Estimates for ideal, clean interfaces

formula & theory & remark & work per unit area to separate the interface into two free surfaces [J/m2] \\
\hline
orthorhombic BaB$_{2}$Se$_{6}$(001) deposited on cubic BaO(100) & surrogate r2SCAN+rVV10 & - & 0.3 \\
tetragonal IrO$_{2}$(100) deposited on rhombohedral NdAlO$_{3}$(11$\bar{2}$0) & surrogate r2SCAN+rVV10 & this method failed a lab check: work of separation & 3 \\